Machine-learning estimates, not calculations

{"formula": "Sb (0001) coating on SrF₂ (110) (fluorite type)", "xc": "estimated r2SCAN+rVV10", "remark": "this method failed a lab check: a work of adhesion's change between two substrates", "interface separation energy [J m⁻²]": 0.22}
{"formula": "Na(110) on ZnO(10−10) (wurtzite structure)", "xc": "estimated r2SCAN+rVV10", "remark": "this method failed a lab check: a work of adhesion's change between two substrates", "interface separation energy [J m⁻²]": 0.91}
{"formula": "F-43m CdTe(110) on F-43m BAs(110)", "xc": "estimated r2SCAN+rVV10", "work of separation per unit area [J m⁻²]": 0.69}
{"formula": "As₂Te₃ (100)/BaBr₂ (001) interface", "xc": "estimated r2SCAN+rVV10", "work of separation per unit area [J m⁻²]": 0.23}